Q: What does ML-r²SCAN give for Pt2FeCo (Amm2, no. 38)?
A: The Drude plasma energy ħΩ_p is 5.98 eV.

Q: What does ML-r²SCAN give for Sc2TeS2 (R3m)?
A: The electronic part of the relative permittivity (εel) is 8.6.

Task: estimate the ML-r²SCAN result for VCu5Zn4 (P4/mmm).
Answer: Drude plasma energy ħΩ_p 6.01 eV

Q: What does ML-r2SCAN+rVV10 give for Tl2PbSn2Se4 (C2/m, no. 12)?
A: The enthalpy of formation is -0.48 eV/atom.